Output of a DFT surrogate for known or invented materials (not simulated directly).

With ML-r2SCAN, we obtain for Sr3Pd4In4 [Immm, no. 71] a plasma energy in r2SCAN of 3.9 eV.
Calculations on HfZn2CoCu2Al3 [Amm2, no. 38] with ML-r2SCAN yield a plasma frequency of 3.3 eV.